Estimates, from a fitted model

compound | ML-estimated modulus of compression [GPa]
N3.9As0.1H4 is 11
K1.25Rb0.75Mg2Be3F12 is 44
In4 Mg3 Pt1 Y3 Zr2 is 73
Fe1 O3 Pb1 is 130
Mg2.96Y0.04Sb2 is 39
B1 Ho1 Pt3 is 190
N6 Na1 is 19
SiSbS3 is 24
Ga1 Na1 Se2 is 31
Al2 P4 Sr3 is 56
Bi12 La1 Ru4 is 79
Ce1 Hf2 Si2 is 110
As2 Ni1 Se2 is 51
Ga2 I1 La1 O4 (P4/mmm, tetragonal) is 73
Zr2.86N3.62O0.38 is 220
F1 Fe1 S1 is 66
MnNi4P12 is 140
Ca1 H4 O6 Se1 is 40
Ho2Cr3O12 is 60
Lu2P2O7 is 140
Ti0.2Mn0.8 is 130
Pt1 Re1 Rh1 Ta1 is 310
Mn1 S3 Sn1 is 42
Be4P is 110